Surrogate-model predictions

Task: estimate the surrogate r2SCAN+rVV10 result for F-43m CuCl (110) covered by Cmcm ZrGe2 (010) (remark: this method failed a lab check: work of separation).
Answer: work of separation W_sep 1.43 J m⁻²

Q: What does surrogate r2SCAN+rVV10 give for R-3m RbErS2 (10-11) covered by P63/mmc Hf (10-10) (remark: this method failed a lab check: work of separation)?
A: The work of separation W_sep is 1.56 J m⁻².

Task: estimate the surrogate r2SCAN+rVV10 result for R-3m Sr3V2O8 (0001) covered by P21/c MoO2 (010) (remark: this method failed a lab check: work of separation).
Answer: work of separation W_sep 0.89 J m⁻²

Q: What does surrogate r2SCAN+rVV10 give for P63/mmc NbSe2 (0001) covered by P21/m Pt6Si5 (001)?
A: The work of separation W_sep is 1.67 J m⁻².

Task: estimate the surrogate r2SCAN+rVV10 result for Fm-3m SrO (100) covered by Cmcm Nb2B3 (010) (remark: this method failed a lab check: work of separation).
Answer: work of separation W_sep 0.87 J m⁻²

Q: What does surrogate r2SCAN+rVV10 give for Fm-3m TaC (100) covered by Fm-3m HoTe (100)?
A: The work of separation W_sep is 1.31 J m⁻².

Q: What does surrogate r2SCAN+rVV10 give for F-43m ZnSe(111)B on F-43m GaAs(111)B?
A: The work of separation W_sep is 1.06 J m⁻².

Q: What does surrogate r2SCAN+rVV10 give for Im-3m V (110) covered by I4/m Nb4N5 (100)?
A: The work of separation W_sep is 4.35 J m⁻².

Task: estimate the surrogate r2SCAN+rVV10 result for Pnnm RuAs2 (010) covered by P4/nmm BaHCl (001).
Answer: work of separation W_sep 0.34 J m⁻²

Task: estimate the surrogate r2SCAN+rVV10 result for a film of K (110) on YTaO4 (010) (M′-fergusonite type) (remark: this method failed a lab check: a work of adhesion's change between two substrates).
Answer: work of separation W_sep 0.64 J m⁻²

Task: estimate the surrogate r2SCAN+rVV10 result for Rh(001) on SnO(001) (litharge structure) (remark: this method failed a lab check: a work of adhesion's change between two substrates).
Answer: work of separation W_sep 2.38 J m⁻²

Q: What does surrogate r2SCAN+rVV10 give for P213 PdGa (100) covered by P-62m Pt2Ge (10-10)?
A: The work of separation W_sep is 2.83 J m⁻².

Task: estimate the surrogate r2SCAN+rVV10 result for C2/c Ta6S (001) covered by P-62m Pd2Si (11-21).
Answer: work of separation W_sep 4.26 J m⁻²

Q: What does surrogate r2SCAN+rVV10 give for P63/mmc AuSn(10-10) on P63/mmc Sr(10-10)?
A: The work of separation W_sep is 1.92 J m⁻².

Q: What does surrogate r2SCAN+rVV10 give for P42/mnm Ti2N (110) covered by P4/nmm ZrSiSe (001)?
A: The work of separation W_sep is 2.09 J m⁻².

Q: What does surrogate r2SCAN+rVV10 give for P63/m Si3N4 (11-20) covered by P4/mmm PdHg (111) (remark: this method failed a lab check: work of separation)?
A: The work of separation W_sep is 1.72 J m⁻².

Q: What does surrogate r2SCAN+rVV10 give for Cmcm InBr (110) covered by Fd-3m C (111)?
A: The work of separation W_sep is 1.18 J m⁻².

Task: estimate the surrogate r2SCAN+rVV10 result for P-3m1 SnSe2 (0001) covered by P63/mmc Li3P (10-10).
Answer: work of separation W_sep 0.38 J m⁻²

Q: What does surrogate r2SCAN+rVV10 give for I-42d CdGeAs2 (100) covered by P21/m Ir4Si5 (001) (remark: this method failed a lab check: work of separation)?
A: The work of separation W_sep is 2 J m⁻².

Q: What does surrogate r2SCAN+rVV10 give for Fm-3m Cu (100) covered by Pm-3m YMg (110)?
A: The work of separation W_sep is 2.69 J m⁻².

Task: estimate the surrogate r2SCAN+rVV10 result for Pm-3m PrMg (110) covered by P63/mcm Hf5Al3N (10-10).
Answer: work of separation W_sep 2.3 J m⁻²

Q: What does surrogate r2SCAN+rVV10 give for Fm-3m ScS (100) covered by Pm-3m PrHg (100)?
A: The work of separation W_sep is 1.75 J m⁻².

Task: estimate the surrogate r2SCAN+rVV10 result for P42/mnm MgF2 (110) covered by P42/mnm RuO2 (100) (remark: this method failed a lab check: work of separation).
Answer: work of separation W_sep 0.69 J m⁻²

Q: What does surrogate r2SCAN+rVV10 give for Fm-3m HoAs (100) covered by Pm-3m FeRh (100)?
A: The work of separation W_sep is 3.12 J m⁻².

Q: What does surrogate r2SCAN+rVV10 give for Pm-3m SrTl(111) on Fd-3m ZnAl2O4(111) (remark: this method failed a lab check: work of separation)?
A: The work of separation W_sep is 2.69 J m⁻².

Task: estimate the surrogate r2SCAN+rVV10 result for P6/mmm VB2(10-12) on Pm-3m ThRh3(100).
Answer: work of separation W_sep 5.8 J m⁻²

Q: What does surrogate r2SCAN+rVV10 give for Fm-3m Al(110) on P42/mnm SnO2(100) (remark: this method failed a lab check: work of separation)?
A: The work of separation W_sep is 2.51 J m⁻².

Task: estimate the surrogate r2SCAN+rVV10 result for Ibam SiS2 (110) covered by I4/mmm Mn3Ga (001) (remark: this method failed a lab check: work of separation).
Answer: work of separation W_sep 1.19 J m⁻²

Task: estimate the surrogate r2SCAN+rVV10 result for Pa-3 SrN2O6 (100) covered by Fd-3m YPt2 (100) (remark: this method failed a lab check: work of separation).
Answer: work of separation W_sep 0.98 J m⁻²

Task: estimate the surrogate r2SCAN+rVV10 result for P-3m1 HfTe2 (0001) covered by Pm-3m YbPd (111).
Answer: work of separation W_sep 1.39 J m⁻²

Q: What does surrogate r2SCAN+rVV10 give for R-3m Bi2Te3 (0001) covered by Pm-3m VIr3 (100) (remark: this method failed a lab check: work of separation)?
A: The work of separation W_sep is 1.96 J m⁻².

Task: estimate the surrogate r2SCAN+rVV10 result for P-3m1 SrZn2P2 (0001) covered by Fd-3m MgCu2 (100) (remark: this method failed a lab check: work of separation).
Answer: work of separation W_sep 1.66 J m⁻²